Q: What does ML-r2SCAN meta-GGA give for Ta2Si on a CdSe(10-10) substrate?
A: The interfacial energy γ is 1.11 J/m².

Q: What does ML-r2SCAN+rVV10 with HSE06 band edges give for a cubic Cu3NbSe4(110)/cubic SnF3(100) junction?
A: The valence band offset (Cu3NbSe4 relative to SnF3) is 2.38 eV.

Task: estimate the ML-r2SCAN+U result for BaAcCoIrO6 [P2_1].
Answer: formation energy from the elements -2.29 eV per atom

Q: What does ML-r2SCAN+rVV10 with HSE06 band edges give for a film of AlB2-type YSi2(10-11) on rhombohedral Al2O3(0001) (remark: this method failed a lab check)?
A: The electron Schottky barrier is 4.31 eV.